Estimates, from a fitted model

For each compound: ML-estimated formation energy [eV atom⁻¹]; ML-estimated Debye temperature [K]; ML-estimated atomic volume [Å³/atom]; ML-estimated thermal conductivity [W/(cm K)]
S3 Sb10 is -0.13, 200, 27.9, 0.0106
Co1 Na1 O1 is -1.18, 370, 13.63, 0.053
La1 Mg1 O3 is -3.31, 490, 12.16, 0.069
zirconium tetrabromide (ZrBr₄) is -1.58, 130, 33.3, 0.0093
Ir3 Sc1 is -0.62, 320, 15.01, 0.379
KCuP2I3Br10 is -0.59, 110, 34.6, 0.0054
Cl2 H1 Na1 is -1.42, 240, 21.2, 0.0207
CaAu2F8 is -1.95, 190, 15.18, 0.0118
NbAl₁.₃₈Cu₀.₆₂ is -0.43, 490, 15.30, 0.248
Au2 O4 Zn1 is -0.62, 300, 11.96, 0.052
N2 Na2 is -0.09, 390, 14.57, 0.089
Ho1 Mo2 Si2 is -0.60, 410, 16.86, 0.200
Al3 Ga9 O2 is -0.49, 310, 17.92, 0.092
Lu1 Rh4 Sn1 is -0.59, 280, 16.44, 0.122
AgCuS2 is -0.20, 220, 18.56, 0.0230
zirconium monogermanide (ZrGe) is -0.92, 420, 18.64, 0.162
Al1 F1 O4 Si1 Sr1 is -3.55, 600, 11.49, 0.0353
Os2 Si1 is -0.19, 370, 13.30, 0.148
S3 Sn1 is -0.49, 240, 22.6, 0.0278
Ca3 N1 (R3̄c, rhombohedral) is -0.67, 280, 28.7, 0.54
Au3 Cl17 Tc2 is -0.58, 130, 26.3, 0.0088
CaMg(GeO3)2 is -2.60, 520, 11.73, 0.054
F5 Nd3 Pd1 S3 is -3.10, 320, 16.76, 0.0208
Hf2SN2 is -1.99, 410, 14.17, 0.112
F11 Pr2 S2 Y3 is -4.00, 370, 14.65, 0.0199
Te₂H₄CO₁₀ is -1.14, 340, 10.91, 0.0208
Ca1 H4 O6 Se1 (C2/c, monoclinic) is -1.48, 360, 10.91, 0.0139
Al4 Nb5 is -0.39, 460, 16.62, 0.202
Bi2 Mo1 is 0.15, 170, 24.4, 0.0472
Cs5NaTbF9 is -3.31, 200, 22.2, 0.0059
Al23 Pd6 Y4 is -0.62, 450, 17.39, 0.277
Li2SeO3 is -1.77, 390, 11.80, 0.0201